These calculated values have been blurred a little, so none is exact.

At the approximate HSE06 hybrid DFT level, the trap depth E_c − E_t (+3/+1) for an O-site vacancy paired with a F-on-O substitution in ZnO is about 1.29 eV.
In the case of a Ge-on-Si substitution paired with a C-on-Si antisite in 4H-SiC (P63mc, hexagonal), the binding energy E_b (neutral pair from neutral constituents, isolated defects minus complex) from approximate HSE06 hybrid DFT is about 0.3 eV.
At the approximate HSE06 hybrid DFT level, the metastable trap depth E_c − E_t (+5/+4) for a S-on-O substitution paired with a Ge-on-Ga substitution in beta-Ga2O3 (C2/m, monoclinic) (remark: Ge_Ga–S_O(+5) may not be converged; the host may rearrange around Ge_Ga–S_O(+5)) is 2.2 eV.
Modelling a N-on-O substitution paired with a N-on-O substitution in cubic Y2O3 (Ia-3, cubic) with approximate HSE06 hybrid DFT, one finds that the binding energy E_b (neutral pair from neutral constituents, isolated defects minus complex) is about 0.9 eV.
